| Formula | Symmetry | Theory | Unscreened Drude plasma energy [eV] |
|---|---|---|---|
| SrPd$_6$Zn$_{12}$ | R$\bar{3}$m | ML-DFT (r2SCAN) | 4.59 |